Machine-learning estimates, not calculations

Formula; Space group; System; Theory; Remark; Result
4H-SiC; -; interstitial O atom with the Pd_C substitutional defect as its nearest neighbour; estimated HSE06; shallow levels aren't counted; thermodynamic charge transition level (-2/-3) from the valence band 3.1 eV
monoclinic HfO2; P21/c; Sc on Hf's site next to interstitial vanadium (V, which isn't a vacancy); ML-estimated DFT-HSE06; shallow levels aren't counted; transition level above valence band (-1/-2) 5.16 eV
θ-Al2O3; C2/m; Mn substituting for Al next to the Al vacancy; ML-predicted HSE06; shallow levels aren't counted; energy of the -3/-4 transition above the valence band top 4.84 eV
diamond cubic Si; Fd-3m; Cu interstitial beside Te in place of one Si atom; ML-estimated HSE06; shallow levels aren't counted; +1/0 level, VBM-referenced 1.01 eV